{"compound": "Ta(110)/olivine-type BeAl₂O₄(100) interface", "method": "ML-r2SCAN+rVV10", "remark": "this method failed a lab check", "work of separation (WoS) [J/m²]": 2.05}
{"compound": "LaTaO4", "space_group": "P2/c", "system": "at 300 K", "method": "ML-r2SCAN", "isotopically pure lattice thermal conductivity [W m⁻¹ K⁻¹]": 6.4}
{"compound": "Sr3Ca4Mg4Sb4Te5", "space_group": "R-3m", "system": "neutral Te vacancy, Te-rich", "method": "ML-r2SCAN+rVV10", "defect formation energy [eV]": 4.74}
{"compound": "AlZnON", "space_group": "P6₃mc", "method": "ML-r2SCAN", "average electron effective mass [m_e]": 0.29}
{"compound": "ordered In₀.₅Ga₀.₅Sb", "space_group": "P4̄m2", "system": "point defect v_Sb", "method": "ML-DD-RSH-CAM", "remark": "further charges may be stable", "transition level ε(−1/0) measured from the VBM [eV]": 0.37}
{"compound": "hafnium tin sulfide (HfSnS₃)", "space_group": "Pnma", "method": "ML-r2SCAN+rVV10", "predicted band gap E_g [eV]": 1.26}
{"compound": "Ta₂O₅-La₂O₃-Al₂O₃ glass (molar ratio 54:27:19)", "method": "ML-r2SCAN", "remark": "a learned potential made the glass", "ΔE_f [eV per atom]": -3.20}
{"compound": "Cu₆CdZr₂SiTe₆Se₄", "space_group": "Pmn2₁", "method": "ML-r2SCAN+rVV10, quasi-harmonic to first order", "α_V/3 at 300 K (r2SCAN) [ppm/°C]": 9.6}
{"compound": "FeCo₂Ni₈ intermetallic", "space_group": "R3̄m", "method": "ML-r2SCAN", "shear modulus μ [GPa]": 102}
{"compound": "lithium copper aluminum sulfide (LiCuAl₂S₄)", "space_group": "Cmc2₁", "system": "point defect Bi_S", "method": "ML-r2SCAN with HSE06 band edges", "remark": "further charges may be stable", "transition level ε(−1/0) measured from the VBM [eV]": 1.78}
{"compound": "orthorhombic Co₂Si(001) on rhombohedral Sb₂Te₃(0001)", "method": "ML-r2SCAN+rVV10 with HSE06 band edges", "remark": "this method failed a lab check", "n-type barrier height [eV]": -0.08}
{"compound": "Y3Zn2Al", "space_group": "P4/mmm", "method": "ML-r2SCAN", "Drude plasma energy ħΩ_p [eV]": 3.43}
{"compound": "As₂Te₃", "space_group": "C2", "method": "ML-HSEsol", "static ε_r": 24.9}
{"compound": "TiN(001)/rock salt-type CaO(110) interface", "method": "ML-r2SCAN+rVV10 with HSE06 band edges", "n-type barrier height [eV]": 1.40}
{"compound": "V₃O₄Cl₂", "space_group": "Pmn2₁", "method": "ML-r2SCAN+U", "average electron effective mass [m_e]": 4.7}
{"compound": "film of orthorhombic Ba₂ZnSb₂(110) on cubic ZnTe(110)", "method": "ML-r2SCAN+rVV10", "remark": "this method failed a lab check", "work of interfacial separation [J/m²]": 0.48}